Surrogate-model predictions

When a complex of arsenic replacing carbon and a potassium interstitial defect (As_C–K_i) in 4H-SiC is calculated with ML-predicted HSE06 hybrid DFT, the E_b (As_C^{1+} + K_i^{1+} + 2 e⁻ ⇌ (As_C–K_i)^{0}, energy released on pairing) is -0.03 eV.
We ran estimated HSE06 hybrid DFT on a complex of sulfur replacing oxygen and a chromium interstitial defect (S_O–Cr_i) in alpha-Al2O3 and found that its E_b (S_O^{0} + Cr_i^{3+} ⇌ (S_O–Cr_i)^{3+}, energy released on pairing) is 0.63 eV.